Estimates for ideal, clean interfaces

| Compound | Theory | Remark | Work of separation [J/m²] |
|---|---|---|---|
| I4/mcm Zr2Si(001) on P42/mnm IrO2(100) | estimated r2SCAN+rVV10 | - | 6.38 |
| WC-type MoP(0001) on an orthorhombic AuSn4(010) substrate | estimated r2SCAN+rVV10 | - | 3.37 |
| tetragonal YSi2(103) on a rhombohedral InGaZnO4(11-20) substrate | estimated r2SCAN+rVV10 | this method failed a lab check: work of separation | 1.46 |
| cubic YbHg(110) on a rhombohedral UO2F2(0001) substrate | estimated r2SCAN+rVV10 | this method failed a lab check: work of separation | 1.94 |
| Pm-3m SmRh(110) on Pm-3m LaCd(100) | estimated r2SCAN+rVV10 | - | 2.25 |
| NaTl-type LiGa(110) on an orthorhombic Ni3B(011) substrate | estimated r2SCAN+rVV10 | - | 3.08 |
| cubic ScSe(100) on a marcasite-type CuSe2(001) substrate | estimated r2SCAN+rVV10 | - | 2.21 |
| Cmc21 WP2(111) on R-3m RbHoS2(11-20) | estimated r2SCAN+rVV10 | this method failed a lab check: work of separation | 1.07 |
| bcc Ra(110) on a fcc Ag(100) substrate | estimated r2SCAN+rVV10 | - | 1.39 |
| tetragonal Zr9S2(001) on a cubic Li2AgSb(100) substrate | estimated r2SCAN+rVV10 | this method failed a lab check: work of separation | 2.42 |
| P4/mmm FePd(101) on C2/c YNbO4(010) | estimated r2SCAN+rVV10 | this method failed a lab check: work of separation | 0.77 |
| Cu(001) bonded to Ta2C(01−12) | estimated r2SCAN+rVV10 | this method has passed no lab check, and failed one on pairs that react | 3.5 |
| tetragonal Nb3B2(100) on a hexagonal Nb2AlC(0001) substrate | estimated r2SCAN+rVV10 | - | 5.04 |
| antifluorite Na2Te(111) on an α-AlAsO4(0001) substrate | estimated r2SCAN+rVV10 | - | 0.71 |
| cubic ScPd3(110) on a hexagonal Co(10-10) substrate | estimated r2SCAN+rVV10 | - | 3.6 |
| Cmcm YGe3(010) on Fm-3m LiF(100) | estimated r2SCAN+rVV10 | this method failed a lab check: work of separation | 0.79 |